formula  symmetry  case  method  surface formation energy [J/m²]
Sr3 W1  No. 225  (311) face  ML-r²SCAN+rVV10  0.5
In1 O3 Rh1  No. 148  (10-11) face  ML-r²SCAN  1.6
C2 Cu1 Nb4 S4  No. 156  (01-13) face  ML-r²SCAN+rVV10  1.1
Br3 F1 Li4  No. 31  (010) face  ML-r²SCAN  0.2
Tb10 Te6 Y5  No. 139  (301) face  ML-r²SCAN  0.9
Pt3 Rh5  No. 65  (221) face  ML-r²SCAN  2.0
Ge5 P1 V3  No. 5  (001) face  ML-r²SCAN+rVV10  1.6
Hf3 N2 Sb1  No. 194  (10-10) face  ML-r²SCAN  1.2
Mn2Nb3ZnCo7W3  P1  (-111) surface  ML-r²SCAN  2.7
W3V4Si4  Immm  (001) surface  ML-r²SCAN  2.5
Al5 N4  No. 156  (0001) face  ML-r²SCAN  1.3
Ge5 La2 Rh3  No. 15  (110) face  ML-GGA-PBEsol  1.2
Al2 Zr3  No. 136  (112) face  ML-r²SCAN  1.9
B2 C5 Hf1 Nb6  No. 35  (111) face  ML-r²SCAN  2.3
Ir3 Ni1 Y2  No. 166  (0001) face  ML-r²SCAN  2.0
Ag3 In3 Ni2  No. 55  (031) face  ML-r²SCAN+rVV10  1.2
Al5 C15 Nb19 Y12  No. 18  (010) face  ML-r²SCAN  1.7
In3 La2 Sb3  No. 47  (011) face  ML-r²SCAN+rVV10  0.7
As2 Cl2 Zn1  No. 164  (01-11) face  ML-r²SCAN  0.3
Cs1 Na1 Se3 Ti1  No. 63  (110) face  ML-r²SCAN+rVV10  0.3
GeV4O8  C2/m  (311) surface  ML-r²SCAN  1.0
B8 Ba3 Ca1 O16  No. 3  (110) face  ML-r²SCAN  0.7
Fe5 Ga2 V1  No. 72  (010) face  ML-r²SCAN  1.9
Be1 In1 Nb3  No. 221  (110) face  ML-r²SCAN  2.1
In1 Li3 Se3  No. 15  (100) face  ML-r²SCAN  0.3
Cl1 Sc6 Te2  No. 12  (20-1) face  ML-r²SCAN+rVV10  1.0
PdCu9Au2  P4/mmm  (001) surface  ML-r²SCAN  1.5
C2VAl3  P63/mmc  (10-11) surface  ML-r²SCAN  1.8
SrPd5Hg2  I4/mmm  (114) surface  ML-LDA  1.2
As2 Ba3 P1  No. 189  (10-12) face  ML-r²SCAN  0.6
Au3 Sb4 Sc3  No. 220  (211) face  ML-r²SCAN  0.9
SrRhV2O8  P-3m1  (01-13) surface  ML-r²SCAN  0.6